Machine-learning estimates, not calculations

We ran ML-estimated r2SCAN+rVV10 on C2/c LiTa3O8(110) on Fm-3m SrF2(111) and found that its work of separation is 0.31 J/m².
We ran ML-estimated r2SCAN+rVV10 on Fm-3m GeTe(111) on R-3m Bi2Te3(0001) and found that its work of separation is 0.42 J/m².
We ran ML-estimated r2SCAN+rVV10 on a Li(100) [Im-3m]/NdGa2(10-12) [P6/mmm] junction and found that its work of separation is 1.77 J/m².
When a ZnSnSb2(110) [I-42d]/FeSi(110) [P213] junction is calculated with ML-estimated r2SCAN+rVV10, the work of separation is 2.01 J/m².
When a Mg2Sn(110) [Fm-3m]/InOF(011) [Fddd] junction is calculated with ML-estimated r2SCAN+rVV10, the work of separation is 1.7 J/m².
When a Ba2ZnBi2(110) [Ibam]/CaIn2P2(0001) [P63/mmc] junction is calculated with ML-estimated r2SCAN+rVV10, the work of separation is 1.02 J/m².
When a NiGe(101) [Pnma]/Ru(0001) [P63/mmc] junction is calculated with ML-estimated r2SCAN+rVV10, the work of separation is 3.97 J/m².
When a TiSi2(001) [Cmcm]/Ti5Se4(110) [I4/m] junction is calculated with ML-estimated r2SCAN+rVV10, the work of separation is 1.84 J/m².
When a PbZrO3(001) [Pbam]/Ba2In2O5(100) [Ima2] junction is calculated with ML-estimated r2SCAN+rVV10, the work of separation is 2.06 J/m².
When P-6m2 ZrTe(10-11) on F-43m ZnTe(110) is calculated with ML-estimated r2SCAN+rVV10 (remark: this method failed a lab check: work of separation), the work of separation is 1.32 J/m².
When a Pd7Se4(010) [P21212]/FeB(001) [Pnma] junction is calculated with ML-estimated r2SCAN+rVV10, the work of separation is 2.75 J/m².
When a WC(10-10) [P-6m2]/CaCl2(110) [Pnnm] junction is calculated with ML-estimated r2SCAN+rVV10 (remark: this method failed a lab check: work of separation), the work of separation is 0.28 J/m².
We ran ML-estimated r2SCAN+rVV10 on a MgAg(111) [Pm-3m]/YSi2(11-20) [P6/mmm] junction and found that its work of separation is 1.78 J/m².
We ran ML-estimated r2SCAN+rVV10 on Fm-3m ScB12(100) on R-3m BaTiF6(10-10) (remark: this method failed a lab check: work of separation) and found that its work of separation is 0.72 J/m².
We ran ML-estimated r2SCAN+rVV10 on a NdCd(111) [Pm-3m]/MnIr(112) [P4/mmm] junction and found that its work of separation is 3.28 J/m².
We ran ML-estimated r2SCAN+rVV10 on a Zr5Te6(10-10) [P-3m1]/SrBr2(100) [P4/n] junction (remark: this method failed a lab check: work of separation) and found that its work of separation is 0.77 J/m².
When a TiRu(111) [Pm-3m]/LaB6(111) [Pm-3m] junction is calculated with ML-estimated r2SCAN+rVV10, the work of separation is 3.01 J/m².
We ran ML-estimated r2SCAN+rVV10 on a Ta(110) [Im-3m]/W5Si3(100) [I4/mcm] junction and found that its work of separation is 3.64 J/m².
We ran ML-estimated r2SCAN+rVV10 on Fm-3m HoS(100) on Fm-3m Al(111) and found that its work of separation is 1.23 J/m².
We ran ML-estimated r2SCAN+rVV10 on Sc(0001) deposited on diamond-type C(001) (remark: this method failed its lab check) and found that its work of separation is 4.77 J/m².
We ran ML-estimated r2SCAN+rVV10 on Fm-3m Cu(111) on Cmcm ZrSi(111) and found that its work of separation is 2.92 J/m².
When an Y5Si3(0001) [P63/mcm]/RbPrSe2(0001) [R-3m] junction is calculated with ML-estimated r2SCAN+rVV10 (remark: this method failed a lab check: work of separation), the work of separation is 0.76 J/m².
We ran ML-estimated r2SCAN+rVV10 on a Cr3C(010) [Pnma]/Co2FeAl(110) [Fm-3m] junction and found that its work of separation is 5.18 J/m².
We ran ML-estimated r2SCAN+rVV10 on a CoPt(001) [P4/mmm]/FeSe2(101) [Pnnm] junction (remark: this method failed a lab check: work of separation) and found that its work of separation is 2.31 J/m².